ML-r2SCAN gives a dilute La solute in Nb (Im-3m) an enthalpy of solution from the pure element of 2.0 eV. ML-r2SCAN gives an isolated Sr impurity in zirconium (Zr) (Im3̄m) an enthalpy of solution from the pure element of 1.8 eV. ML-r2SCAN gives an isolated Al impurity in palladium (Pd) an enthalpy of solution from the pure element of -2.7 eV. ML-r2SCAN predicts that an isolated Au impurity in aluminum (Al) (P6₃/mmc) has an enthalpy of solution from the pure element of -0.4 eV. ML-r2SCAN gives an isolated V impurity in body-centered tetragonal indium an enthalpy of solution from the pure element of 0.8 eV. ML-r2SCAN predicts that an isolated Zr impurity in copper (Cu) has an enthalpy of solution from the pure element of 0.7 eV. ML-r2SCAN predicts that an isolated Rh impurity in hafnium (Hf) (P6₃/mmc) has an enthalpy of solution from the pure element of -0.2 eV. ML-r2SCAN gives an isolated Br impurity in rhenium (Re) (P6₃/mmc) an enthalpy of solution from the pure element of 3.2 eV. ML-r2SCAN gives a dilute As solute in Rh (Fm-3m) an enthalpy of solution from the pure element of -0.2 eV. ML-r2SCAN predicts that an isolated W impurity in bcc chromium has an enthalpy of solution from the pure element of 0.8 eV.